Estimates from a network trained on simulations for real and hypothetical materials (not first-principles results)

When the YAs/InAlAs2(001) metal-semiconductor junction is calculated with ML-r2SCAN, the energy per unit interface area is 0.70 J m⁻².
We ran ML-r2SCAN+rVV10 on monoclinic Nb1 S5 Ti1(10-2) (#11) and found that its surface energy is 0.27 J m⁻².
We ran ML-r2SCAN with HSE06 band edges on Au on Mg's site in Mg3ZnO4 (P-43m) (remark: further charges may be stable) and found that its (+/0) thermodynamic transition level above the valence band edge is 1.56 eV.
When monoclinic Pt4 Si1 (#12) is calculated with ML-r2SCAN, the formation energy is -0.42 eV atom⁻¹.
When RbLaSe2(10-14) [R-3m] covered by CrB4(001) [Pnnm] is calculated with ML-r2SCAN+rVV10 with HSE06 band edges (remark: this method failed a lab check), the n-type Schottky barrier height is 1.14 eV.
When a neutral Co vacancy defect in cubic Al8 Co5 Cu3 (#221) (Co-rich regime) is calculated with ML-r2SCAN, the defect formation energy is 0.54 eV.
When hexagonal Nb2 Pt1 Zn3(10-10) (#194) is calculated with ML-r2SCAN, the work function Φ is 4.17 eV.
When triclinic Co1 O6 Ru1 Sr3(001) (#1) (from the bulk band edges) is calculated with ML-r2SCAN, the ionisation energy is 3.08 eV.
We ran ML-r2SCAN on tetragonal Ba8 Pd1 Pt7 Ru3 (#113) and found that its shear elastic modulus is 22.1 GPa.
When MgRu5 (C2/m) is calculated with ML-r2SCAN, the shear elastic modulus is 133 GPa.
When rhombohedral C17 Fe4 Si14 (#160) is calculated with ML-HSE06, the formation energy is -0.08 eV atom⁻¹.
When the (10-10) surface of NaTlSO4 (P31c) is calculated with ML-r2SCAN, the surface energy is 0.28 J m⁻².
We ran ML-r2SCAN on amorphous SiO2/HfO2 with an oxide layer of 75% Rb and 25% Ge (remark: a learned potential made the glass; this method failed a lab check; the HfO2 is largely crystalline) and found that its threshold-voltage change (ΔVTH) is -1.631 V.
We ran ML-r2SCAN and r2SCAN+rVV10 on monoclinic Br25 Ca6 I2 La3 Ra3 (#15) and found that its static dielectric constant κ is 8.7.
We ran ML-r2SCAN on an amorphous SiO2–HfO2 dielectric stack incorporating a layer of Ra–Be–O with cation fractions of 75% Ra and 25% Be (remark: a learned potential made the glass; this method failed a lab check; the HfO2 is largely crystalline) and found that its threshold-voltage change (ΔVTH) is -0.974 V.
We ran ML-r2SCAN with HSE06 band edges on the Nb2AlC/Si(110) metal-semiconductor junction, with segregated In (remark: this method failed a lab check) and found that its n-type Schottky barrier height is 0.34 eV.